Sr3Zr3Sc3Zn3GaN12 in Pmmn was studied in ML-DFT (r2SCAN) (remark: without LO-TO splitting), where its highest-frequency Γ mode without LO–TO splitting equals 723 cm⁻¹.
Within ML-r2SCAN+rVV10, Cs2RbMnO4 in Imm2 (remark: without LO-TO splitting) is found to have a highest-frequency Γ mode without LO–TO splitting of 793 cm⁻¹.
Zr3Rh4 in R-3 was studied in ML-DFT (r2SCAN) (remark: without LO-TO splitting), where its highest-frequency Γ mode without LO–TO splitting equals 220 cm⁻¹.
Within ML-DFT (r2SCAN), CaSiO3 in P212121 (remark: without LO-TO splitting) is found to have a highest-frequency Γ mode without LO–TO splitting of 1067 cm⁻¹.
Ac4Ge3O12 in R-3 was studied in ML-DFT (r2SCAN) (remark: without LO-TO splitting), where its highest-frequency Γ mode without LO–TO splitting equals 739 cm⁻¹.
CuGeSb2S4O2 in P42/mbc was studied in ML-DFT (r2SCAN) (remark: without LO-TO splitting), where its highest-frequency Γ mode without LO–TO splitting equals 641 cm⁻¹.
CsDyGeS4 in P212121 was studied in ML-r2SCAN+rVV10 (remark: without LO-TO splitting), where its highest-frequency Γ mode without LO–TO splitting equals 429 cm⁻¹.
Zr5Ge3N in P6_3/mcm was studied in ML-DFT (r2SCAN) (remark: without LO-TO splitting), where its highest-frequency Γ mode without LO–TO splitting equals 530 cm⁻¹.
CuCrSc4 in I4_1md was studied in ML-hybrid DFT (HSE06) (remark: without LO-TO splitting), where its highest-frequency Γ mode without LO–TO splitting equals 255 cm⁻¹.
Cs2Te5O13 in I4mm was studied in ML-r2SCAN+U (remark: without LO-TO splitting), where its highest-frequency Γ mode without LO–TO splitting equals 809 cm⁻¹.
AlCrO4F in P6_3/mmc was studied in ML-r2SCAN+rVV10 (remark: without LO-TO splitting), where its highest-frequency Γ mode without LO–TO splitting equals 1093 cm⁻¹.
SrCa2Sb3F15 in C2 was studied in ML-DFT (r2SCAN) (remark: without LO-TO splitting), where its highest-frequency Γ mode without LO–TO splitting equals 549 cm⁻¹.
Within ML-DFT (r2SCAN), alpha-Ce3Al11 (remark: without LO-TO splitting) is found to have a highest-frequency Γ mode without LO–TO splitting of 370 cm⁻¹.
cesium fluorosulfonate (CsSO3F) in P2_1/c was studied in ML-DFT (r2SCAN) (remark: without LO-TO splitting), where its highest-frequency Γ mode without LO–TO splitting equals 1301 cm⁻¹.
Within ML-DFT (r2SCAN), Al2Ni2In in P4/mbm (remark: without LO-TO splitting) is found to have a highest-frequency Γ mode without LO–TO splitting of 347 cm⁻¹.
Within ML-DFT (r2SCAN), Hf2ZrC3 in P-3m1 (remark: without LO-TO splitting) is found to have a highest-frequency Γ mode without LO–TO splitting of 662 cm⁻¹.
Within ML-DFT (r2SCAN), BaSrCa4B4Se12 in C2/m (remark: without LO-TO splitting) is found to have a highest-frequency Γ mode without LO–TO splitting of 756 cm⁻¹.
Within ML-r2SCAN+rVV10, MgSc2Te4 in P2/m (remark: without LO-TO splitting) is found to have a highest-frequency Γ mode without LO–TO splitting of 268 cm⁻¹.
Mn6Nb3Cr3Mo42Rh2 in P63mc was studied in ML-DFT (r2SCAN) (remark: without LO-TO splitting), where its highest-frequency Γ mode without LO–TO splitting equals 321 cm⁻¹.
NiPS in Pbca was studied in ML-DFT (r2SCAN) (remark: without LO-TO splitting), where its highest-frequency Γ mode without LO–TO splitting equals 488 cm⁻¹.
CrIr3 in Pm-3m was studied in ML-DFT (r2SCAN) (remark: without LO-TO splitting), where its highest-frequency Γ mode without LO–TO splitting equals 214 cm⁻¹.
Within ML-DFT (r2SCAN), AlFeSe3 in Pnma (remark: without LO-TO splitting) is found to have a highest-frequency Γ mode without LO–TO splitting of 384 cm⁻¹.
Within ML-DFT (r2SCAN), BaNd2BeO5 in I4/mcm (remark: without LO-TO splitting) is found to have a highest-frequency Γ mode without LO–TO splitting of 827 cm⁻¹.
LiLa2HO3 in Immm was studied in ML-hybrid DFT (HSE06) (remark: without LO-TO splitting), where its highest-frequency Γ mode without LO–TO splitting equals 1361 cm⁻¹.
Within ML-DFT (r2SCAN), Tc3O in P-31c (remark: without LO-TO splitting) is found to have a highest-frequency Γ mode without LO–TO splitting of 503 cm⁻¹.
Within ML-DFT (r2SCAN), CuMg2AlTe4 in I-42m (remark: without LO-TO splitting) is found to have a highest-frequency Γ mode without LO–TO splitting of 316 cm⁻¹.
Within ML-DFT (r2SCAN), NbMn2 in P63/mmc (remark: without LO-TO splitting) is found to have a highest-frequency Γ mode without LO–TO splitting of 361 cm⁻¹.
Within ML-hybrid DFT (HSE06), ScAl3C3 in P6_3/mmc (remark: without LO-TO splitting) is found to have a highest-frequency Γ mode without LO–TO splitting of 870 cm⁻¹.
Ag15As2P3Se8S12 in Cm was studied in ML-DFT (r2SCAN) (remark: without LO-TO splitting), where its highest-frequency Γ mode without LO–TO splitting equals 498 cm⁻¹.
CoSb2O4 in P4_2/m was studied in ML-r2SCAN+U (remark: without LO-TO splitting), where its highest-frequency Γ mode without LO–TO splitting equals 732 cm⁻¹.
Within ML-DFT (r2SCAN), CaBi2SnO6 in R3 (remark: without LO-TO splitting) is found to have a highest-frequency Γ mode without LO–TO splitting of 619 cm⁻¹.
Within ML-r2SCAN+U, Rb3Zn2Sb3WO10 in Cc (remark: without LO-TO splitting) is found to have a highest-frequency Γ mode without LO–TO splitting of 839 cm⁻¹.